A machine-learned model estimated all of the following values to approximate the stated functional; they are not calculations or measurements. Some random noise has been added.

If ML-DFT-HSE06 is used for Ga on Ge's site next to interstitial W in zinc-blende SiGe (F-43m, an ordered alloy), the resulting binding energy Eb for neutral defects (positive means attraction) is 1.31 eV.
ML-DFT-r2SCAN predicts the best-site segregation energy (interface minus semiconductor interior) for Zr at an interstitial site at an interface site in the a-Si0.7Ge0.3O2/Si(001) stack (remark: an idealized interface; a learned potential made the glass) to be -2.4 eV.
For the Bi(0001)/corundum-structured Al2O3(0001) interface after the addition of 8.8 atoms/nm² of H (remark: not checked against measurements), the interfacial work of separation (both surfaces relaxed, impurity retained by the one that binds it more strongly) at the ML-DFT-r2SCAN level of theory is 0.18 J/m^2.
What does ML-r2SCAN+rVV10 give for the relaxed interfacial work of separation of the Nb(110)/Ta2B(101) junction incorporating F impurities at 4.6e14 cm⁻² (remark: this method has passed no lab check, and failed one on pairs that react)? 2.9 J/m^2.
For the La(111)/Ti2N(101) boundary decorated with 0.44 ML of B (remark: this method has passed no lab check, and failed one on pairs that react), ML-r2SCAN+rVV10 gives the work of adhesion (energy per area to part the interface into relaxed surfaces, leaving the impurity where the energy is lower) as 2.67 J/m^2.
ML-r2SCAN+rVV10 | NbO(110) coated with Sn(100), with Cr impurities at 6.0e14 cm⁻² at the boundary (remark: this method has passed no lab check, and failed one on pairs that react) | relaxed separation work (lower of the values for leaving the impurity on the film or on the substrate) | 2.8 J/m^2
With the ML-DFT-HSE06 functional, the sequential binding energy (energy with which the preformed neutral cluster holds one further neutral interstitial) for a cluster of three Se substituted next to a vacancy in α-Ge after capturing interstitial C works out to 1.1 eV.
The value we adopt for the ML-DFT-HSE06 total binding energy (neutral cluster relative to all its separate neutral parts, positive if bound) of the Zn2B2V complex in diamond-cubic Ge is about 1.6 eV.
In the case of a pair of adjacent defects in single-layer WS2 comprising a single C atom replacing S and Te substituting for S, the neutral-pair binding energy (positive when the pair is more stable than its separate neutral parts) from ML-DFT-HSE06 is 1.2 eV.
Question: For substitutional Sn on the Si site at the interface of Si(111) with an overlayer of Sn (remark: an idealized interface), what is the segregation energy per dopant atom in ML-DFT-r2SCAN? Answer: about -0.34 eV.
The binding energy (positive if they attract) (between neutral defects) that ML-DFT-HSE06 assigns to a defect pair of a substitutional Cl atom and a Na interstitial defect in silicon (Si) is 1.72 eV.
Our ML-DFT-HSE06 estimate of the pair binding energy (positive means attraction) for neutral defects for In on Ge's site next to interstitial Li in diamond-cubic Ge (Fd-3m) is 1.5 eV.
Here the binding energy of the complex for neutral pair from neutral constituents (isolated defects minus complex) for Be on Hf's site next to Cr on Zr's site in HfZrO4 (Pc, an ordered alloy) is given by ML-DFT-HSE06 as 1.7 eV.
As for the Al(111)/HfSi2(101) interface with 1.00 ML of H (remark: not checked against measurements), the relaxed separation energy per unit area with ML-DFT-r2SCAN comes out at 0.64 J/m^2.
In this work, the relaxed work of separation (impurity left on the energetically preferred surface) for the CuAu(101)/Cu2O(111) boundary decorated with a sheet density of 7.5e14 F atoms per cm² (remark: not checked against measurements) at the ML-DFT-r2SCAN level is 0.5 J/m^2.
The ML-r2SCAN+rVV10 number for the work of separation (relaxed, with the impurity staying on whichever surface gives the lower energy) of a layer of Al(111) on a substrate of TiSi-ended Ti5Si3(0001) with Si at 6.3 atoms per nm² sandwiched between them (remark: this method has passed no lab check, and failed one on pairs that react) is about 1.71 J/m^2.
Note that the ML-DFT-HSE06 pairing energy (energy cost of separating the pair) for neutral pair from neutral constituents for interstitial vanadium paired with a N dopant on an O site in tetragonal SrTiO3 is about 3.50 eV.
If you need the relaxed work of separation (impurity left on the energetically preferred surface) for a film of Al(111) on B-ended AlB2(0001) with Cl impurities at 8.6e14 cm⁻² at the interface (remark: this method has passed no lab check, and failed one on pairs that react), ML-r2SCAN+rVV10 gives 1.04 J/m^2.
